RaBr2F8 (space group I-4, #82) by ML-DFT-r2SCAN -> shear modulus 7.4 GPa
Lu2Ba2O5 (lutetium barium oxide) (space group I-4, #82) by ML-DFT-r2SCAN -> shear modulus 37.9 GPa
Y8Bi9Se7 (yttrium bismuth selenide) (space group Pm, #6), (001)-oriented surface by an ML model of the study of adsorption in HSE06+D4 (starting from r²SCAN+rVV10's structures) -> adsorption energy of S by HSE06+D4 -0.84 eV
Rb2GdLuO4 (rubidium gadolinium lutetium oxide) (space group P2/m, #10) by ML-r²SCAN+rVV10 -> hole mass 2.22 m_e